A fitted model's guesses for known or invented materials (not simulated directly).

Calculations on monoclinic LiZr5Sb6 (C2/m) with ML-r2SCAN yield an elastic stiffness C12 of 45 GPa.
Calculations on rhombohedral sodium yttrium sulfide (R-3m) with ML-r2SCAN yield an elastic stiffness C12 of 29 GPa.
With ML-r2SCAN+U, we obtain for CoMo17As4P6O48 (P6322) an elastic stiffness C12 of 76 GPa.
Calculations on TiTaGaC (P63mc) with ML-r2SCAN yield an elastic stiffness C12 of 88 GPa.
Calculations on triclinic Na2PdIrF8 (P-1) with ML-r2SCAN yield an elastic stiffness C12 of 22 GPa.
With ML-r2SCAN, we obtain for orthorhombic Rb3OsO5 (Cmcm) an elastic stiffness C12 of 24 GPa.
With ML-r2SCAN, we obtain for tetragonal GaPd5Ru2 (I4/mmm) an elastic stiffness C12 of 164 GPa.
Calculations on tetragonal AgAlSiSe4 (I-4) with ML-r2SCAN+rVV10 yield an elastic stiffness C12 of 29 GPa.
With ML-r2SCAN, we obtain for triclinic Ba13Ca2 (P-1) an elastic stiffness C12 of 4 GPa.
With ML-r2SCAN, we obtain for hexagonal La3RuCo3Sn2 (P-62m) an elastic stiffness C12 of 55 GPa.
With ML-r2SCAN, we obtain for tetragonal Ta5Si2Sb (I4/mcm) an elastic stiffness C12 of 126 GPa.
Calculations on Zr3Tl3O (Fd-3m) with ML-r2SCAN yield an elastic stiffness C12 of 80 GPa.
Calculations on Y2RhIrCr4 (Amm2) with ML-r2SCAN yield an elastic stiffness C12 of 72 GPa.
With ML-r2SCAN+rVV10, we obtain for KRbIn4Pt4 (Pm-3m) an elastic stiffness C12 of 46 GPa.
Calculations on CaCu6Te6S (P4mm) with ML-r2SCAN yield an elastic stiffness C12 of 37 GPa.
With ML-r2SCAN, we obtain for Er4PdGa12 (Im-3m) an elastic stiffness C12 of 50 GPa.